Surrogate-model predictions

C (Fd-3m), O migration by the vacancy mechanism, diamond-cubic, on C's site, paired with a vacancy of C, charge +2
functional: estimated r2SCAN meta-GGA
migration barrier: 6.75 eV

bixbyite Y2O3 (Ia-3), P interstitial migration, q=+5
functional: ML-estimated r2SCAN meta-GGA
migration barrier: 2.75 eV

4H-SiC (P6_3mc), Co–vacancy pair moving on the Si sublattice, q=-1
functional: surrogate HSE06 hybrid DFT
migration barrier: 4.07 eV

tetragonal ZrO2 (P4_2/nmc), S–vacancy pair moving on the O sublattice, q=-2
functional: surrogate r2SCAN meta-GGA
migration barrier: 3.12 eV